Values estimated by a neural network for possibly hypothetical materials:

Within ML-r2SCAN meta-GGA, PrHfPd4Zn2 (Amm2) is found to have a lightness (L*) of 74.7.
LaPt3K9 (C2/m) was studied in ML-r2SCAN meta-GGA, where its lightness (L*) equals 66.8.
Ti2Rh2Ge (P4/mbm) was studied in ML-r2SCAN meta-GGA, where its lightness (L*) equals 79.9.
Within ML-r2SCAN meta-GGA, CaY2PdMg3Ge2 (Amm2) is found to have a lightness (L*) of 77.3.
Pt8Sr2La (P4/mmm) was studied in ML-r2SCAN meta-GGA, where its lightness (L*) equals 81.0.
Fe4CuNi18Sn (P4/mmm) was studied in ML-r2SCAN meta-GGA, where its lightness (L*) equals 85.2.
Within ML-r2SCAN meta-GGA, GaMg14Zn (P4/mmm) is found to have a lightness (L*) of 96.0.
Sr3PdP4 (Immm) was studied in ML-r²SCAN+rVV10, where its lightness (L*) equals 63.3.
Within ML-r2SCAN meta-GGA, Ca3SbAl (P3m1) is found to have a lightness (L*) of 69.6.
Within ML-r2SCAN meta-GGA, TiPtGa (P-6m2) is found to have a lightness (L*) of 77.7.
NbPdSe5 (Cmcm) was studied in ML-r²SCAN+rVV10, where its lightness (L*) equals 73.8.
Within ML-r²SCAN+rVV10, Al2CdGaCuSb4 (Cm) is found to have a lightness (L*) of 71.7.
Within ML-r2SCAN meta-GGA, Cu3Au2Zn2 (Immm) is found to have a lightness (L*) of 88.2.
Within ML-r2SCAN meta-GGA, YIrZn3 (P2_1/m) is found to have a lightness (L*) of 79.6.
Within ML-r2SCAN meta-GGA, Y9GeSi6 (I-42m) is found to have a lightness (L*) of 73.6.
Within ML-r2SCAN meta-GGA, Y5Ni2Cu (I4/mcm) is found to have a lightness (L*) of 80.1.
Ba2Ce6Ni2As3Ir4 (Pm-3m) was studied in ML-r2SCAN meta-GGA, where its lightness (L*) equals 74.3.
Within ML-r²SCAN+rVV10, CuMoS2 (P-3) is found to have a lightness (L*) of 70.3.
Within ML-r2SCAN meta-GGA, Ti8Ga4HfN3 (P-3m1) is found to have a lightness (L*) of 77.8.
Within ML-r2SCAN meta-GGA, ScPd2AsZn2 (Pm) is found to have a lightness (L*) of 75.7.
Hf2Zr4Ge2NF6 (P-3m1) was studied in ML-r²SCAN+rVV10, where its lightness (L*) equals 70.9.
Within ML-r2SCAN meta-GGA, Sr3Ag3Sb2As (P-62m) is found to have a lightness (L*) of 71.4.
Within ML-r2SCAN meta-GGA, CuMnSe2 (I-42d) is found to have a lightness (L*) of 42.7.
Within ML-r²SCAN+rVV10, Hf2CrAs6 (C2/m) is found to have a lightness (L*) of 75.6.